## crystalline RuAlN$_{2}$–a-HfO$_{2}$ interface
ML-r2SCAN results
remark: a learned potential made the glass
unrelaxed work of adhesion: 2.61 J/m^2